Properties predicted by machine learning for materials that may not exist

[ML-r²SCAN+rVV10] bilayer of AgCSO3F3 (remark: this method failed a lab check): ideal work of separation = 0.15 J/m^2
[ML-r²SCAN+rVV10] bilayer of NiI2 (remark: this method failed a lab check): ideal work of separation = 0.23 J/m^2
[ML-r²SCAN+rVV10] bilayer of Al2Ru4S11 (remark: this method failed a lab check): ideal work of separation = 0.38 J/m^2
[ML-r²SCAN+rVV10] bilayer of Nb2GeTe4 (remark: this method failed a lab check): ideal work of separation = 0.33 J/m^2
[ML-r²SCAN+rVV10] bilayer of NbPd2Te3 (remark: this method failed a lab check): ideal work of separation = 0.38 J/m^2
[ML-r²SCAN+rVV10] bilayer of SiCr2Te4 (remark: this method failed a lab check): ideal work of separation = 0.32 J/m^2
[ML-r²SCAN+rVV10] bilayer ZrTe2 (remark: this method failed a lab check): ideal work of separation = 0.32 J/m^2
[ML-r²SCAN+rVV10] bilayer of AgSbO2 (remark: this method failed a lab check): ideal work of separation = 0.41 J/m^2
[ML-r²SCAN+rVV10] bilayer of PbBi2Te4 (remark: this method failed a lab check): ideal work of separation = 0.31 J/m^2
[ML-r²SCAN+rVV10] bilayer of TeO2 (remark: this method failed a lab check): ideal work of separation = 0.45 J/m^2
[ML-r²SCAN+rVV10] bilayer of FePSe3 (remark: this method failed a lab check): ideal work of separation = 0.28 J/m^2
[ML-r²SCAN+rVV10] bilayer of Mg2Tl2Te5 (remark: this method failed a lab check): ideal work of separation = 0.29 J/m^2